Crystal	Symmetry	Functional	Vibrational free energy F_vib at T = 50 K [meV/atom]
Sr6YGa(LaO3)6	R-3	ML-r2SCAN	46.6
SrSnSiO5	C2/c	ML-r2SCAN	76.9